1. Ba2 Ga1 Si1 (space group #11), Si vacancy hopping, path: the easiest: ML-r2SCAN on a learned potential's paths migration energy barrier 1.57 eV
2. AlZn6B3P3N21 (space group Pc): ML-r2SCAN (remark: without LO-TO splitting) highest optical phonon frequency at Γ 1479 cm^-1